Note: every value here is a machine-learned estimate of the named method's result; none was calculated or measured. Some random noise has been added.

Note on an extra Mo atom between lattice sites directly beside a substitutional C atom in Si (remark: all defects neutral): pair binding energy with ML-estimated HSE06 is about 0.2 eV.
Our ML-estimated HSE06 estimate of the defect binding energy (pair and separate parts all uncharged, positive means bound) for Nb on the Ge sublattice as a nearest neighbour of the Ti_Ge substitutional defect in germanium is 0.8 eV.
The ML-estimated r2SCAN number for the separation energy per unit area (after relaxation, impurity kept on the side that minimizes the energy) of the Cu(111)/Sc-ended ScB2(0001) (aluminium diboride structure) stack with F at a dose of 1.0e15 cm^-2 between the layers (remark: not checked against measurements) is about 0.4 J/m².
The ML-estimated r2SCAN functional places the interface segregation energy (referenced to the dopant inside the semiconductor, negative if the best interface site attracts it) for the C_Ge substitutional defect at the interface of Ge(001) with an overlayer of PtAl2 (relaxed from COD 9009032) (remark: an idealized interface) at 0.2 eV.
With exchange and correlation described by ML-estimated r2SCAN, the work of separation for rock salt-type VN(110) covered first with a sheet density of 1.4e15 P atoms per cm² and then with Ga(010) (remark: not checked against measurements) is 0.6 J/m².
